{"compound": "VW3Mo4", "space_group": "P42/m", "method": "ML-r2SCAN", "colour parameter L*": 80.0}
{"compound": "Cs3RbH11Rh2Au", "space_group": "P63/mmc", "method": "ML-r2SCAN", "predicted minimum direct band gap [eV]": 2.02}